## calcium gallium phosphide (CaGa2P2) [R-3m, #166], temperature: 300
ML-DFT (r2SCAN) results
Tr(κ_L)/3 of the isotopically pure material at 300 K (BTE, r2SCAN functional): 11.7 W/mK

## TlCuMgCdS4 [I-4, #82]
ML-r2SCAN+rVV10 results
Tr(κ_L)/3 of the isotopically pure material at 300 K (BTE, r2SCAN functional): 4.2 W/mK

## cesium zinc scandium telluride (CsZnScTe3) [Cmcm, #63], temperature: 300
ML-DFT (r2SCAN) results
Tr(κ_L)/3 of the isotopically pure material at 300 K (BTE, r2SCAN functional): 1.13 W/mK

## Cs4NiPdSbP3 [Amm2], temperature: 300
ML-DFT (r2SCAN) results
Tr(κ_L)/3 of the isotopically pure material at 300 K (BTE, r2SCAN functional): 0.37 W/mK

## Zn5OS4 [I-4m2, #119]
ML-DFT (r2SCAN) results
Tr(κ_L)/3 of the isotopically pure material at 300 K (BTE, r2SCAN functional): 16.4 W/mK

## magnesium titanium oxide (Mg3Ti2O7) [Cmc2_1, #36]
ML-DFT (r2SCAN) results
Tr(κ_L)/3 of the isotopically pure material at 300 K (BTE, r2SCAN functional): 3.8 W/mK

## Te6MoW6Se8 [P-1, #2]
ML-r2SCAN+rVV10 results
Tr(κ_L)/3 of the isotopically pure material at 300 K (BTE, r2SCAN functional): 21.0 W/mK

## AgGa3Sb2Te2 [P-4m2], at 300 K
ML-r2SCAN+rVV10 results
phonon thermal conductivity of the isotopically pure crystal: 3.18 W/mK

## NaTiO(AsO4) [P2_1/c, #14], at 300 K
ML-DFT (r2SCAN) results
phonon thermal conductivity of the isotopically pure crystal: 2.92 W/mK

## CaBi6O4(PO4)4 [P-1, #2], at 300 K
ML-DFT (r2SCAN) results
phonon thermal conductivity of the isotopically pure crystal: 1.14 W/mK

## zinc gallium cobalt oxide (Zn3GaCoO6) [R3m, #160], at 300 K
ML-DFT (r2SCAN) results
phonon thermal conductivity of the isotopically pure crystal: 32.4 W/mK

## NaSn [P212121], at 300 K
ML-DFT (r2SCAN) results
phonon thermal conductivity of the isotopically pure crystal: 0.50 W/mK

## hafnium palladium oxide (Hf2PdO6) [C2/m, #12], at 300 K
ML-r2SCAN+U+rVV10 results
phonon thermal conductivity of the isotopically pure crystal: 17.2 W/mK

## dysprosium hafnium oxide (Dy2HfO5) [Cmcm, #63], temperature: 300
ML-DFT (r2SCAN) results
Tr(κ_L)/3 of the isotopically pure material at 300 K (BTE, r2SCAN functional): 10.6 W/mK

## sodium tin chloride (Na6SnCl8) [Fm-3m, #225]
ML-DFT (r2SCAN) results
Tr(κ_L)/3 of the isotopically pure material at 300 K (BTE, r2SCAN functional): 0.93 W/mK

## hafnium tin oxide (Hf2SnO6) [C2/c, #15], temperature: 300
ML-DFT (r2SCAN) results
Tr(κ_L)/3 of the isotopically pure material at 300 K (BTE, r2SCAN functional): 6.8 W/mK

## CaCrHf(TaO4)3 [P4/mmm], at 300 K
ML-r2SCAN+U results
phonon thermal conductivity of the isotopically pure crystal: 4.2 W/mK

## Sb2PbS8 [P-1], at 300 K
ML-r2SCAN+rVV10 results
phonon thermal conductivity of the isotopically pure crystal: 0.96 W/mK

## Cs2PoF6 [P-3m1, #164], at 300 K
ML-DFT (r2SCAN) results
phonon thermal conductivity of the isotopically pure crystal: 0.67 W/mK

## K2NiP2 [Cmcm], at 300 K
ML-r2SCAN+rVV10 results
phonon thermal conductivity of the isotopically pure crystal: 1.66 W/mK

## RbScS2 [R-3m], at 300 K
ML-r2SCAN+rVV10 results
phonon thermal conductivity of the isotopically pure crystal: 5.0 W/mK

## cesium magnesium bismuth chloride (CsMgBiCl6) [P-31c, #163], at 300 K
ML-r2SCAN+rVV10 results
phonon thermal conductivity of the isotopically pure crystal: 0.64 W/mK

## aluminum uranium oxide (Al2UO6) [P4_2/mnm, #136]
ML-DFT (r2SCAN) results
Tr(κ_L)/3 of the isotopically pure material at 300 K (BTE, r2SCAN functional): 11.6 W/mK

## pyrochlore Sn2Nb2O7, at 300 K
ML-DFT (r2SCAN) results
phonon thermal conductivity of the isotopically pure crystal: 1.37 W/mK

## CsTlGeOSe2 [C2/m]
ML-DFT (r2SCAN) results
Tr(κ_L)/3 of the isotopically pure material at 300 K (BTE, r2SCAN functional): 0.43 W/mK

## SrV3CrMoO9 [Cmc2_1, #36], at 300 K
ML-DFT (r2SCAN) results
phonon thermal conductivity of the isotopically pure crystal: 5.3 W/mK

## Ba3SeO6 [P21/c], at 300 K
ML-DFT (r2SCAN) results
phonon thermal conductivity of the isotopically pure crystal: 1.04 W/mK

## In3AlP4 [P-43m], at 300 K
ML-DFT (r2SCAN) results
phonon thermal conductivity of the isotopically pure crystal: 37 W/mK

## Hg2SeS [P3_221, #154], temperature: 300
ML-r2SCAN+rVV10 results
Tr(κ_L)/3 of the isotopically pure material at 300 K (BTE, r2SCAN functional): 0.80 W/mK

## ZrSnSe4 [Imm2], at 300 K
ML-r2SCAN+rVV10 results
phonon thermal conductivity of the isotopically pure crystal: 3.05 W/mK

## cadmium scandium fluoride (CdSc2F8) [C2/m, #12]
ML-DFT (r2SCAN) results
Tr(κ_L)/3 of the isotopically pure material at 300 K (BTE, r2SCAN functional): 3.3 W/mK

## rubidium calcium aluminum phosphide (RbCaAlP2) [P2/m, #10], temperature: 300
ML-DFT (r2SCAN) results
Tr(κ_L)/3 of the isotopically pure material at 300 K (BTE, r2SCAN functional): 3.5 W/mK